ML estimates for materials that may not exist.

Q: What does ML-r2SCAN give for K2NaLiCdP2 (space group C2/c) (at T = 300 K)?
A: The lattice contribution to the thermal conductivity is 1.53 W/m·K.

Q: What does ML-r2SCAN give for Mn3SiO4 (space group Imm2) (at T = 300 K)?
A: The lattice contribution to the thermal conductivity is 4.2 W/m·K.

Task: estimate the ML-r²SCAN+rVV10 result for LiY2CuSe4 (space group P2/m) (at T = 300 K).
Answer: lattice contribution to the thermal conductivity 1.60 W/m·K

Q: What does ML-r²SCAN+U give for CuWO3F2 (space group Cmcm) (at T = 300 K)?
A: The lattice contribution to the thermal conductivity is 3.7 W/m·K.

Q: What does ML-r2SCAN give for Al2TcAgH2O8 (space group P21/c) (at T = 300 K)?
A: The lattice contribution to the thermal conductivity is 2.57 W/m·K.

Q: What does ML-r²SCAN+rVV10 give for Cs3TaTiCu2Se5S2 (space group P-1) (at 300 K)?
A: The lattice contribution to the thermal conductivity is 0.73 W/m·K.

Task: estimate the ML-r²SCAN+rVV10 result for Mg3HgS4 (space group I-4m2) (at T = 300 K).
Answer: lattice contribution to the thermal conductivity 4.4 W/m·K

Task: estimate the ML-r²SCAN+U result for AgNiF3 (space group Cmcm) (at T = 300 K).
Answer: lattice contribution to the thermal conductivity 3.10 W/m·K

Task: estimate the ML-r2SCAN result for Sr3NiRuO6 (space group R-3c) (at T = 300 K).
Answer: lattice contribution to the thermal conductivity 3.12 W/m·K

Q: What does ML-r2SCAN give for Zn2GdTaO6 (space group P21/c) (at 300 K)?
A: The lattice contribution to the thermal conductivity is 2.24 W/m·K.

Q: What does ML-r2SCAN give for Cs2Mg6V15O29 (space group I4mm) (at T = 300 K)?
A: The lattice contribution to the thermal conductivity is 7.7 W/m·K.

Task: estimate the ML-r²SCAN+U result for AcCrIrO6 (space group P-31c) (at T = 300 K).
Answer: lattice contribution to the thermal conductivity 4.8 W/m·K

Q: What does ML-r2SCAN give for CaGaAlO4 (space group Pnnm) (at T = 300 K)?
A: The lattice contribution to the thermal conductivity is 7.9 W/m·K.

Q: What does ML-r2SCAN give for AlCo2Rh3O9 (space group Imm2) (at 300 K)?
A: The lattice contribution to the thermal conductivity is 27.6 W/m·K.

Task: estimate the ML-r2SCAN result for C17H13NO3 (space group P-1) (at T = 300 K).
Answer: lattice contribution to the thermal conductivity 2.09 W/m·K

Q: What does ML-r2SCAN give for CdInGaS4 (space group P21) (at T = 300 K)?
A: The lattice contribution to the thermal conductivity is 4.3 W/m·K.

Q: What does ML-r2SCAN give for AgAuTeO3 (space group P21/m) (at T = 300 K)?
A: The lattice contribution to the thermal conductivity is 2.05 W/m·K.

Task: estimate the ML-r2SCAN result for HoInBiBO6 (space group P-1) (at T = 300 K).
Answer: lattice contribution to the thermal conductivity 2.77 W/m·K

Task: estimate the ML-r2SCAN result for Mg2GaPN4 (space group Pmn21) (at 300 K).
Answer: lattice contribution to the thermal conductivity 46 W/m·K

Task: estimate the ML-r²SCAN+rVV10 result for Cs2Cd6S7 (space group P42nm) (at T = 300 K).
Answer: lattice contribution to the thermal conductivity 0.76 W/m·K

Task: estimate the ML-r²SCAN+rVV10 result for CsPt2Se3 (space group P1) (at T = 300 K).
Answer: lattice contribution to the thermal conductivity 1.57 W/m·K

Q: What does ML-r2SCAN give for FrBaMg2H7 (space group Pmn21) (at 300 K)?
A: The lattice contribution to the thermal conductivity is 3.07 W/m·K.

Task: estimate the ML-r2SCAN result for Zn3Hg12Se10S5 (space group P1) (at T = 300 K).
Answer: lattice contribution to the thermal conductivity 0.37 W/m·K

Task: estimate the ML-r²SCAN+U result for Fe14O15 (space group P-1) (at 300 K).
Answer: lattice contribution to the thermal conductivity 5.3 W/m·K